# Machine-learning estimates (not first-principles results)

We ran ML-r²SCAN on Zn3CrN3 (space group P6_3/m) and found that its reflectivity (450 nm) is 30.1 %.
We ran ML-r²SCAN on Ca2AlSi2Pd5 (space group R3) and found that its reflectivity (450 nm) is 48.4 %.
We ran ML-r²SCAN on Ta3Zn2In3 (space group Immm) and found that its reflectivity (450 nm) is 52.4 %.
When RbRu2F6 (space group R-3m) is calculated with ML-r²SCAN, the reflectivity (450 nm) is 11.9 %.
We ran ML-r²SCAN on TaPdB2 (space group Pnma) and found that its reflectivity (450 nm) is 48.0 %.
We ran ML-r²SCAN on Ce7Ti9S7O18 (space group I4/mmm) and found that its reflectivity (450 nm) is 17.9 %.
When La3ScAu2 (space group Ibam) is calculated with ML-r²SCAN, the reflectivity (450 nm) is 54.5 %.
We ran ML-r²SCAN on La24Tm2Mg9CuNi (space group P2_1/m) and found that its reflectivity (450 nm) is 61.9 %.
We ran ML-r²SCAN on CoPd2Cu (space group P4/mmm) and found that its reflectivity (450 nm) is 61.2 %.
We ran ML-r²SCAN on Hf9ZnAl2 (space group P4/mmm) and found that its reflectivity (450 nm) is 57.1 %.
We ran ML-r²SCAN on Y2AuMg (space group P4/mmm) and found that its reflectivity (450 nm) is 46.8 %.
We ran ML-r²SCAN on Nb6Rh7Ga16 (space group Fm-3m) and found that its reflectivity (450 nm) is 50.9 %.
We ran ML-r²SCAN on Mg3Pd9GeB2 (space group P-3m1) and found that its reflectivity (450 nm) is 53.0 %.
We ran ML-r²SCAN on Ra2ZnP (space group Amm2) and found that its reflectivity (450 nm) is 35.6 %.
When Ag2AuZn (space group Pnma) is calculated with ML-r²SCAN, the reflectivity (450 nm) is 69.4 %.
When Sb2Ag5Co2 (space group Amm2) is calculated with ML-r²SCAN, the reflectivity (450 nm) is 55.8 %.
When ZrNbGa4Ir12 (space group C2/m) is calculated with ML-r²SCAN, the reflectivity (450 nm) is 59.0 %.
We ran ML-r2SCAN+rVV10 on Tb8SiTe3S3 (space group R-3m) and found that its reflectivity (450 nm) is 29.3 %.
We ran ML-r²SCAN on Ru4InGeC2 (space group P-6m2) and found that its reflectivity (450 nm) is 48.0 %.
When Sc3Zn2Sn (space group Cmmm) is calculated with ML-r²SCAN, the reflectivity (450 nm) is 48.8 %.
We ran ML-r²SCAN on Sc4CaCuGa2 (space group R-3m) and found that its reflectivity (450 nm) is 45.1 %.
We ran ML-r²SCAN on Cu2MnGaSe4 (space group I-42m) and found that its reflectivity (450 nm) is 26.7 %.
When Ba2Ag3Zn4In (space group P-4m2) is calculated with ML-r²SCAN, the reflectivity (450 nm) is 65.5 %.
When Y8CAs3Se3 (space group R-3m) is calculated with ML-r²SCAN, the reflectivity (450 nm) is 28.6 %.
When ordered Ba0.5Ca0.5Mg6Pt2 (space group C2) is calculated with ML-r²SCAN, the reflectivity (450 nm) is 58.4 %.
We ran ML-r²SCAN on Y3AcBi2 (space group P4/mmm) and found that its reflectivity (450 nm) is 41.9 %.
We ran ML-r²SCAN on Ti4C2SP (space group P-6m2) and found that its reflectivity (450 nm) is 42.6 %.
When S4IrC3 (space group P6_3/mmc) is calculated with ML-r²SCAN, the reflectivity (450 nm) is 24.9 %.
When AuGe5Te4 (space group R-3m) is calculated with ML-r²SCAN, the reflectivity (450 nm) is 78.9 %.
When Cu6Zn2Ga (space group C2/m) is calculated with ML-r²SCAN, the reflectivity (450 nm) is 54.0 %.
When Mg3ZnIn2Sn (space group Pmmn) is calculated with ML-r²SCAN, the reflectivity (450 nm) is 83.0 %.
We ran ML-r²SCAN on PtSiSn (space group P-62m) and found that its reflectivity (450 nm) is 57.4 %.